crystal	space group	method	hole effective mass m$_h$* [m₀]
monoclinic CaCuO$_6$S$_2$	C2/c, No. 15	ML-r²SCAN	13.1
monoclinic CClIN$_2$Sr$_2$	Cm, No. 8	ML-r²SCAN	3.03
triclinic Ag$_2$KS$_3$Sb	P$\bar{1}$, No. 2	ML-r²SCAN	1.47
tetragonal ordered BaBr$_{1.5}$Cl$_{0.5}$	P$\bar{4}$m2, No. 115	ML-r²SCAN+rVV10	2.17
monoclinic Ca$_5$Cs$_5$La$_5$O$_9$Se$_6$	P2$_1$/m, No. 11	ML-r²SCAN	2.32
triclinic ZnCl$_2$·3H$_2$O	P$\bar{1}$, No. 2	ML-r²SCAN+rVV10	4.6
MgInGaO4	Imma	ML-r²SCAN+U	2.23
monoclinic C$_8$H$_{16}$N$_2$S$_4$	P2$_1$/c, No. 14	ML-r²SCAN+rVV10	7.0